# Predictions of a model fitted to DFT for possibly hypothetical materials

- Al2(Te2O5)(TeO3)2 [Pc]: ML-r2SCAN meta-GGA distance to the next conduction band 0.1 eV
- radium lanthanum yttrium oxide Ra2La3Y2O10 [No. 46]: ML-r2SCAN meta-GGA distance to the next conduction band 1.0 eV
- RbTlCdCl6 [Cm]: ML-r²SCAN+rVV10 distance to the next conduction band 2.3 eV
- Pb3SnCa2Cs6Br18 [No. 164]: ML-r²SCAN+rVV10 distance to the next conduction band 0.1 eV
- HoRb2O4I [P4/mmm]: ML-r2SCAN meta-GGA distance to the next conduction band 1.0 eV
- NaLaMo2O6 [No. 14]: ML-r2SCAN meta-GGA distance to the next conduction band 0.0 eV
- C7H10GaO6P [No. 2]: ML-r²SCAN+rVV10 distance to the next conduction band 0.1 eV
- cesium francium aluminum arsenide Cs2FrAlAs2 [No. 72]: ML-r²SCAN+rVV10 distance to the next conduction band 0.5 eV
- Sc2YNdSe3S3 [No. 62]: ML-r²SCAN+rVV10 distance to the next conduction band 0.1 eV
- strontium tin oxide Sr4Sn3O10 [No. 139]: ML-r2SCAN meta-GGA distance to the next conduction band 1.5 eV
- BaCSO3F3 [No. 2]: ML-r²SCAN+rVV10 distance to the next conduction band 0.1 eV
- cesium lithium lead bromide CsLi2Pb2Br7 [No. 139]: ML-r²SCAN+rVV10 distance to the next conduction band 0.0 eV
- CoSbO3 [No. 62]: ML-r2SCAN meta-GGA distance to the next conduction band 0.0 eV
- C20H18Br4Cl2I2Zr2O2 [No. 2]: ML-r²SCAN+rVV10 distance to the next conduction band 0.1 eV
- cesium lithium scandium bromide Cs2LiScBr6 [No. 166]: ML-r²SCAN+rVV10 distance to the next conduction band 0.0 eV
- C11H19ClS2Pd [No. 2]: ML-r²SCAN+rVV10 distance to the next conduction band 0.7 eV